Estimates, from a fitted model

For each compound: ML-estimated Debye temperature [K]; ML-estimated thermal conductivity k [W/(m K)]
CsKPdN2, 190 2.0
Cs2SnSeS2, 133 0.55
Ta0.97Te0.03, 256 20
LaGe3Pd, 278 24
La5IrIn3, 181 1.0
TmBe3.25Ge9.75, 355 15
AgSe2, 186 5.9
Gd2Ag (Pnma), 169 7.7